Surrogate-model predictions

diamond-cubic Ge (Fd-3m), Zn on Ge's site next to Zn on Ge's site by estimated HSE → binding energy (positive if they attract) (Zn_Ge(-2) + Zn_Ge(-2) → Zn_Ge–Zn_Ge(-4)) -1.45 eV
wurtzite aluminum nitride (P6_3mc, No. 186), Re–vacancy complex (Re_{Al}–V_{N}) by surrogate HSE → binding energy (positive if they attract) (Fermi level at the valence band's top) -2.98 eV
monoclinic hafnia, vacancy–Fe complex (V_{Hf}–Fe_{i}) by ML-predicted HSE → binding energy (positive if they attract) (v_Hf(-4) + Fe_i(+1) → v_Hf–Fe_i(-3)) 3.07 eV
zinc-blende gallium(III) phosphide, Sb–vacancy complex (Sb_{Ga}–V_{P}) by estimated HSE → binding energy (positive if they attract) (Sb_Ga(0) + v_P(-1) → Sb_Ga–v_P(-1)) 2.02 eV
β-silicon nitride (P6_3/m, No. 176), Ge–Na complex (Ge_{Si}–Na_{Si}) by surrogate HSE → binding energy (positive if they attract) (Ge_Si(-2) + Na_Si(-3) → Ge_Si–Na_Si(-5)) -1.92 eV
4H-silicon carbide, Cl–F complex (Cl_{C}–F_{C}) by ML-predicted HSE → binding energy (positive if they attract) (Cl_C(0) + F_C(+1) → Cl_C–F_C(+1)) 1.51 eV
silicon-I, Se–Cr complex (Se_{Si}–Cr_{i}) by ML-predicted HSE → binding energy (positive if they attract) (Se_Si(+1) + Cr_i(+1) → Se_Si–Cr_i(+2)) 0.2 eV
InGaZnO4 (P2/m), Ba on Zn's site next to Fe on In's site, an ordered alloy by estimated HSE → binding energy (positive if they attract) (Ba_Zn(0) + Fe_In(0) → Ba_Zn–Fe_In(0)) 0.21 eV
wurtzite gallium(III) nitride, Ga–Ga complex (Ga_{i}–Ga_{i}) by ML-HSE → binding energy (positive if they attract) (Ga_i(+2) + Ga_i(+2) → Ga_i–Ga_i(+4)) -1.01 eV
alpha-beryllia, La–Li complex (La_{Be}–Li_{Be}) by ML-HSE → binding energy (positive if they attract) (La_Be(+1) + Li_Be(-1) → La_Be–Li_Be(0)) 0.75 eV
molybdenite (molybdenum disulphide) (P6_3/mmc, No. 194), Cl–Zr complex (Cl_{S}–Zr_{Mo}) by ML-estimated HSE → binding energy (positive if they attract) (Fermi level at mid-gap) 1.27 eV
fluorite CeO2, Ag on Ce's site next to Sc on Ce's site by ML-HSE → binding energy (positive if they attract) (Ag_Ce(-1) + Sc_Ce(0) → Ag_Ce–Sc_Ce(-1)) 0.91 eV
h-BN (P63/mmc), Al on B's site next to O on N's site by estimated HSE → binding energy (positive if they attract) (Al_B(-1) + O_N(0) → Al_B–O_N(-1)) 3.68 eV
rhombohedral LAO (R-3c, No. 167), P–Sn complex (P_{La}–Sn_{Al}) by ML-predicted HSE → binding energy (positive if they attract) (P_La(+2) + Sn_Al(+1) → P_La–Sn_Al(+3)) 0.07 eV
zinc-blende gallium(III) arsenide (F-43m, No. 216), O–Se complex (O_{As}–Se_{As}) by surrogate HSE → binding energy (positive if they attract) (O_As(-1) + Se_As(+1) → O_As–Se_As(0)) 0.71 eV
monoclinic gallium(III) oxide, Fe–Se complex (Fe_{Ga}–Se_{O}) by surrogate HSE → binding energy (positive if they attract) (Fe_Ga(+1) + Se_O(+4) + h⁺ → Fe_Ga–Se_O(+6)) 0.31 eV